Estimated by a model fitted to DFT

lead(111) on top of iron rhodium (110) by ML-r²SCAN+rVV10 => interface separation energy 2.2 J/m^2
Ti<sub>5</sub>Si<sub>4</sub>(001) on top of magnesium fluoride (100) by ML-r²SCAN+rVV10 (remark: this method failed a lab check: work of separation) => interface separation energy 0.8 J/m^2
Pb(001) on Ta2O5(111) (B-type pentoxide structure) by ML-r²SCAN+rVV10 (remark: this method failed a lab check: a work of adhesion's change between two substrates) => work of interfacial separation per unit area 0.4 J/m^2
calcium(100) on top of ThRh<sub>3</sub>(110) by ML-r²SCAN+rVV10 => interface separation energy 3.1 J/m^2
lithium(100) on top of cadmium oxide (100) by ML-r²SCAN+rVV10 (remark: this method failed a lab check: work of separation) => interface separation energy 1.8 J/m^2
Ti<sub>2</sub>AlC(0001) on top of trivanadium silicide (111) by ML-r²SCAN+rVV10 => interface separation energy 3.9 J/m^2
Pm-3m CoAl(100) on Fm-3m ThSe(100) by ML-r²SCAN+rVV10 => interface separation energy 3.5 J/m^2
PrMg<sub>2</sub>(100) on top of lithium fluoride (100) by ML-r²SCAN+rVV10 (remark: this method failed a lab check: work of separation) => interface separation energy 0.4 J/m^2
diiridium phosphide (100) on top of molybdenum monoboride (001) by ML-r²SCAN+rVV10 => interface separation energy 5.7 J/m^2
Pb(001) on InTaO4(−111) (wolframite structure) by ML-r²SCAN+rVV10 (remark: this method failed a lab check: a work of adhesion's change between two substrates) => work of interfacial separation per unit area 0.5 J/m^2
Pm-3m ZrIr3(111) on R-3c Fe2O3(01-12) by ML-r²SCAN+rVV10 (remark: this method failed a lab check: work of separation) => interface separation energy 2.4 J/m^2
cesium bromide (110) on top of Na<sub>3</sub>AgO<sub>2</sub>(110) by ML-r²SCAN+rVV10 => interface separation energy 0.6 J/m^2